{"formula": "amorphous Se51Sr49 oxynitride with 21% N", "xc": "an ML model of a learned potential", "mass per unit volume [g/cm3]": 4.15}
{"formula": "amorphous Si90Ta10 oxide", "xc": "an ML model of a learned potential", "mass per unit volume [g/cm3]": 2.68}